Crystal & Method & VBM of Si3N4 relative to Mg3Nb6O11 [eV] \\
\hline
hexagonal silicon nitride (10-10)/Mg3Nb6O11(0001) heterojunction & ML-r2SCAN+rVV10 with HSE06 band edges & -2.11 \\